Surrogate-model predictions for known or invented materials (not simulated directly):

Task: estimate the ML-r2SCAN+rVV10 and r2SCAN result for K2Pd3S4 (Fddd).
Answer: electron polaron mass 1.56 m_e

Q: What does ML-r2SCAN+rVV10 and r2SCAN give for K2Mo3S4 (R-3)?
A: The electron polaron mass is 2.86 m_e.

Q: What does ML-r2SCAN give for monoclinic KMg(SO4)F (C2/c, #15)?
A: The electron polaron mass is 1.26 m_e.

Task: estimate the ML-r2SCAN+rVV10 and r2SCAN result for orthorhombic Tl2CuVS4 (Fddd, #70).
Answer: electron polaron mass 2.88 m_e

Q: What does ML-r2SCAN give for tetragonal Ba3NpO6 (I4/mmm, #139)?
A: The electron polaron mass is 6.5 m_e.

Task: estimate the ML-r2SCAN result for monoclinic Sn2WO5 (C2/m, #12).
Answer: electron polaron mass 3.29 m_e

Task: estimate the ML-r2SCAN+rVV10 and r2SCAN result for WSeS (P-3m1).
Answer: electron polaron mass 0.49 m_e

Task: estimate the ML-r2SCAN result for monoclinic CsMg(SO4)F (C2/c, #15).
Answer: electron polaron mass 1.20 m_e

Task: estimate the ML-r2SCAN result for rhombohedral Cd2TiSnO6 (R3, #146).
Answer: electron polaron mass 0.47 m_e

Q: What does ML-r2SCAN give for wurtzite-stannite Li2CdGeS4?
A: The electron polaron mass is 0.370 m_e.

Q: What does ML-r2SCAN+rVV10 and r2SCAN give for triclinic BaCrFe4Se8 (P-1, #2)?
A: The electron polaron mass is 2.20 m_e.

Q: What does ML-r2SCAN give for orthorhombic strontium yttrium oxide (Pnma, #62)?
A: The electron polaron mass is 1.43 m_e.

Task: estimate the ML-r2SCAN result for trigonal Sr2Mg2O2TeSe (P3m1, #156).
Answer: electron polaron mass 0.41 m_e

Q: What does ML-r2SCAN+rVV10 and r2SCAN give for K2Rb4MnSb5S12 (P1)?
A: The electron polaron mass is 2.81 m_e.

Q: What does ML-r2SCAN+rVV10 and r2SCAN give for monoclinic Pd2GeS6 (C2/m, #12)?
A: The electron polaron mass is 0.58 m_e.

Q: What does ML-r2SCAN+rVV10 and r2SCAN give for SnPbSO4 (P2/c)?
A: The electron polaron mass is 1.55 m_e.

Q: What does ML-r2SCAN give for C5H13NO (I222)?
A: The electron polaron mass is 2.88 m_e.

Task: estimate the ML-r2SCAN result for triclinic C8H11NO7 (P-1, #2).
Answer: electron polaron mass 7.6 m_e

Task: estimate the ML-r2SCAN result for rhombohedral BiZn2NbO6 (R3, #146).
Answer: electron polaron mass 2.09 m_e

Task: estimate the ML-r2SCAN result for cubic Sr7La4Sn4B4O27 (Fd-3m, #227).
Answer: electron polaron mass 0.79 m_e

Q: What does ML-r2SCAN give for monoclinic yttrium orthovanadate (P2/c, #13)?
A: The electron polaron mass is 8.4 m_e.

Task: estimate the ML-r2SCAN result for AuBiO3 (R-3).
Answer: electron polaron mass 1.77 m_e

Q: What does ML-r2SCAN give for Zn4Al2O7 (P63/mmc)?
A: The electron polaron mass is 0.45 m_e.

Task: estimate the ML-r2SCAN result for monoclinic Mn4Ga2Ge3O12 (Cc, #9).
Answer: electron polaron mass 0.48 m_e

Q: What does ML-r2SCAN give for AgNb(PO4)2 (C2/m)?
A: The electron polaron mass is 5.6 m_e.

Q: What does ML-r2SCAN give for orthorhombic Sr3BCNCl2 (Pnma, #62)?
A: The electron polaron mass is 1.03 m_e.

Task: estimate the ML-r2SCAN+rVV10 and r2SCAN result for orthorhombic SbNaS3 (Cmc21, #36).
Answer: electron polaron mass 0.92 m_e

Task: estimate the ML-r2SCAN result for monoclinic La3YO6 (P2/m, #10).
Answer: electron polaron mass 1.46 m_e

Task: estimate the ML-r2SCAN result for triclinic BiMnO(AsO4) (P-1, #2).
Answer: electron polaron mass 1.69 m_e

Q: What does ML-r2SCAN give for monoclinic sulphur trioxide (P21/c, #14)?
A: The electron polaron mass is 1.23 m_e.

Q: What does ML-r2SCAN give for trigonal BaSr2P3HO11 (P-3m1, #164)?
A: The electron polaron mass is 1.13 m_e.

Q: What does ML-r2SCAN give for orthorhombic ZnInTeN (Pmc21, #26)?
A: The electron polaron mass is 0.091 m_e.